However they are worded, all statements below give machine-learned estimates of the named method's results, not calculations or measurements. Some random noise has been added.

The defect-defect binding energy that surrogate HSE06 assigns to the Cd-on-Zn substitution with one As atom in place of a host Zn atom as its nearest neighbour in ZnSe (remark: all defects neutral) is about 1.1 eV.
For reference, the surrogate HSE06 complex binding energy (sum of the two neutral formation energies minus that of the neutral pair) for interstitial Pt as a nearest neighbour of an extra Hf atom between lattice sites in hafnon, HfSiO4 is about 3.1 eV.
In surrogate HSE06, the pair stabilization energy (energy saved by combining two neutral defects into a neutral complex) associated with the F interstitial directly beside one S atom in place of a host N atom in cubic BN is about 3.2 eV.
Surrogate HSE06 association energy (energy released on pairing, with all species neutral) for an interstitial Co atom with substitutional N on the P site as its nearest neighbour in InP (F-43m): 0.89 eV.
In surrogate HSE06, the binding energy (cost of moving the two defects far apart, all species neutral) associated with C at a site normally held by O directly beside the Se-on-O substitution in Ga2O3 (C2/m) is about 0.7 eV.
The surrogate HSE06 data give the defect-defect binding energy for Fe at an interstitial site trapped at an empty O lattice site in zircon, ZrSiO4 (remark: all defects neutral) as 2.4 eV.
Here the pairwise binding energy for an interstitial Al atom and Ga occupying one B site on neighbouring sites in cubic BN (remark: all defects neutral) is given by surrogate HSE06 as 1.5 eV.
Evaluating the neutral complex binding energy for monolayer WSe2 with the C adatom sitting right next to an extra Fe atom on the monolayer with surrogate HSE06 gives 2.33 eV.
We consider a complex of a vacant N site and an extra Zr atom between lattice sites at nearest-neighbour separation in cubic BN, for which the surrogate HSE06 neutral-state binding energy is about 7.2 eV.
The neutral-pair binding energy (positive when the pair is more stable than its separate neutral parts) for the nearest-neighbour configuration of a vacancy left by a missing S atom and interstitial N in bulk 2H-WS2, according to surrogate HSE06, is about 3.4 eV.
